Predictions of a model fitted to DFT for real and hypothetical materials (not simulated directly)

cubic CoFe64Si63 in Pm-3m, (210)-oriented surface | ML-DFT-r2SCAN | WF: 4.67 eV
orthorhombic InLa4Ge3 in Pmm2 | ML-DFT-r2SCAN | ΔH_f: -0.87 eV atom⁻¹
Sc3Al10CuGeTe4Se18 in I-4, (100) surface | ML-DFT-r2SCAN | ionisation energy: 5.53 eV
C9H17CoN6 in P-1 | ML-r²SCAN+rVV10 | ΔH_f: -0.05 eV atom⁻¹
a-Si0.92Al0.08O0.07N1.26 | ML-r²SCAN+rVV10 (remark: a learned potential made the glass) | material density: 3.04 g/cm^3
orthorhombic Sn4Pd4IrLi3Ge4 in Amm2 | ML-DFT-HSE06 | estimated VBM–CBM gap: 0.00 eV
monoclinic Ca8As2PbS6 in Cc | ML-r²SCAN+rVV10 | bulk modulus K: 57 GPa
Zr9S2 (001) grown on Au (100) | ML-r²SCAN+rVV10 (remark: this method failed a lab check) | separation work: 4.03 J/m²
amorphous Sb64B31C5 at 2.441 g/cm³ | ML-r²SCAN+rVV10 (remark: a learned potential made the glass) | formation energy per atom (E_form): 0.35 eV atom⁻¹
amorphous Ge24Ga5Te66Se5 | an ML model of a learned potential | mass density ρ_m: 5.24 g/cm^3
Dy5Au2Sb in I4/mcm, tetragonal, Dy/Au site exchange, charge: 0 | ML-DFT-r2SCAN | formation energy of a close antisite pair: 2.27 eV
monoclinic BiIr2Ti2Sb in Pm | ML-DFT-r2SCAN | ε_∞ (r2SCAN): 17.8
a-La2O3-CaO (47.1 mol% La2O3, balance CaO) | ML-r²SCAN+rVV10 (remark: a learned potential made the glass) | elastic modulus: 70 GPa
cubic Al6Ca4PoO12 in I-43m, V_O⁰, O-rich | ML-DFT-r2SCAN | E_f: 6.47 eV
CaAu2O4 in I41/a, La on Ca's site | ML-DD-RSH-CAM (remark: further charges may be stable) | (0/+1) charge transition level above the VBM: 3.53 eV
BaY2Si2O7F2 in P-1, La on Ba's site, in the growth that favours it most | ML-r²SCAN with HSE06 band edges (remark: further charges may be stable) | formation energy for E_F in the middle of the band gap: -0.62 eV
a-Ge69Se18Te13 | ML-r²SCAN+rVV10 (remark: a learned potential made the glass) | formation energy per atom (E_form): 0.08 eV atom⁻¹
Ge/Si0.65625Ge0.21875Sn0.125 heterojunction, (001) orientation, at the in-plane lattice constant of GaAs0.1875P0.8125 | ML-HSE06 + spin-orbit coupling (remark: this method failed a lab check) | hole barrier from Ge into Si0.65625Ge0.21875Sn0.125: 0.38 eV
film of TiFe2 on InGaP2 (001) | ML-DFT-r2SCAN | specific interfacial energy: 1.05 J/m²
monoclinic In2Ca2O5 in C2/m, at 300 K | ML-DFT-r2SCAN | lattice thermal conductivity without isotope scattering: 6.8 W m⁻¹ K⁻¹
trigonal ordered Cs0.5Rb0.5SnP in P3m1 | ML-r²SCAN+rVV10 | bulk modulus K: 32.3 GPa
GaAs1−xSbx (x = 0.5)/CdS1−xTex (x = 0.0625) heterojunction, (110) orientation, at the in-plane lattice constant of Ge | ML-HSE06 + spin-orbit coupling (remark: this method failed a lab check) | electron barrier from GaAs0.5Sb0.5 into CdS0.9375Te0.0625: -0.55 eV
orthorhombic PdCa2SiSe2S2 in Fmm2, V_Si | ML-DFT-HSE06 (remark: further charges may be stable) | acceptor ionization energy (−1/0): 0.90 eV
BaSe (100) grown on YPt3 (100) | ML-r²SCAN+rVV10 (remark: this method failed a lab check) | separation work: 1.63 J/m²